Estimates for ideal, clean interfaces

According to estimated r2SCAN+rVV10, a film of WC-type ZrTe(10-10) on C49 ZrSi2(010) has a work per unit area to separate the interface into two free surfaces of 2.1 J m⁻².
At the estimated r2SCAN+rVV10 level, a film of cubic Ag2O(110) on wurtz-stannite AgCd2GaS4(100) shows a work per unit area to separate the interface into two free surfaces of 1.1 J m⁻².
At the estimated r2SCAN+rVV10 level, a film of monoclinic Pt3Si(10-1) on orthorhombic BaAu2P4(001) (remark: this method failed a lab check: work of separation) shows a work per unit area to separate the interface into two free surfaces of 1.9 J m⁻².
According to estimated r2SCAN+rVV10, a film of rhombohedral LaAlO3(10-14) on β-PbF2(110) has a work per unit area to separate the interface into two free surfaces of 1.2 J m⁻².
At the estimated r2SCAN+rVV10 level, a film of α-Cr2O3(01-12) on 4H SiC(11-20) shows a work per unit area to separate the interface into two free surfaces of 3.6 J m⁻².
According to estimated r2SCAN+rVV10, a film of cubic HfW2(111) on tetragonal MoSi2(110) has a work per unit area to separate the interface into two free surfaces of 4.9 J m⁻².
At the estimated r2SCAN+rVV10 level, a film of trigonal Ag2F(01-11) on rhombohedral Pd20Te7(01-12) shows a work per unit area to separate the interface into two free surfaces of 1.6 J m⁻².
According to estimated r2SCAN+rVV10, a film of α-Pt2Si(101) on orthorhombic LaRh(001) has a work per unit area to separate the interface into two free surfaces of 2.8 J m⁻².